Learned estimates of DFT results for real and hypothetical materials:

We ran ML-r2SCAN on AlZrAsO6 (Ima2, no. 46) (300 K) and found that its four phonon percent of heat carrying phonons scattering is 4.23.
We ran ML-r2SCAN on ThZn3 (Pm-3m) and found that its states at Fermi level with spin-orbit coupling is 0.545 per eV per atom.